# Machine-learning estimates for known or invented materials (not calculations)

Crystal, Space group, Case, Theory, Result
Sc2C3Cl2O9(111) slab, No. 206, from the bulk band edges, ML-HSE06 hybrid DFT, ionization energy 8.67 eV
PbCH5SBr3(001) slab, No. 6, -, ML-r2SCAN meta-GGA, surface energy 0.09 J/m^2